Estimates, from a fitted model

Nominal ML-estimated lattice constant a of Y₀.₃₈Yb₀.₆₂PO₄ (No. 141): 7.39 Å